Neither calculated nor measured, every value below is a machine-learned model's estimate of what the named method would find. Some random noise has been added.

When interstitial boron at the interface of Si(110) with an overlayer of Cu3Se2 (remark: an idealized interface) is treated with ML-DFT-r2SCAN, the best-site segregation energy is about -2.7 eV.
Result for a complex of a Sn dopant on a Mg site and a Te dopant on an O site in magnesium oxide, ML-DFT-HSE06 level, binding energy (positive if they attract) (between neutral defects): -0.2 eV.
The ML-r2SCAN+rVV10 prediction for the work of adhesion (energy per area to part the interface into relaxed surfaces, leaving the impurity where the energy is lower) of the interface between Os(0001) and BeO(11-20) containing 12.3 atoms of chlorine per square nanometre (remark: this method failed a lab check: a work of adhesion's change between two substrates) is 0.4 J/m^2.
As for the K(110)/Ni2Si(100) interface after the addition of 3.9 atoms/nm² of nitrogen (remark: this method has passed no lab check, and failed one on pairs that react), the relaxed work of separation (cost per unit area of detaching the film, with the impurity on the more favourable face) with ML-r2SCAN+rVV10 comes out at 1.7 J/m^2.
At the ML-DFT-HSE06 level, the binding energy (neutral pair from neutral constituents, positive if bound) for a N interstitial adjacent to a substitutional Cu impurity in Si is 1.0 eV.
Based on ML-DFT-r2SCAN, the dopant segregation energy for Rh2Sn on Si(111) with arsenic on the Si sublattice at the interface (remark: an idealized interface) is estimated at -1.03 eV.
This section concerns the F–Hf complex (F$_\text{i}$–Hf$_\text{i}$) in alpha-aluminum(III) oxide, whose complex binding energy (neutral defects, positive if bound) in ML-DFT-HSE06 is 7.4 eV.
For a single sodium interstitial trapped by the vacancy-dopant cluster Al4V in diamond cubic Si (Fd-3m), we find the ML-DFT-HSE06 interstitial trapping energy (energy before capture minus energy after, neutral charge states throughout) to be 1.5 eV.
